Estimated by a model fitted to DFT

Ga migration by the vacancy mechanism in Ir [Fm-3m] (fcc, on Ir's site, paired with a vacancy of Ir) was studied in surrogate r2SCAN, where its migration barrier equals 2.38 eV.

The 1NN complex of a single Se atom replacing O with one Ca atom in place of a host Ce atom in cubic CeO2 was studied in estimated HSE06 (remark: shallow levels aren't counted), where its (+2/0) level measured from the valence band maximum equals 1.39 eV.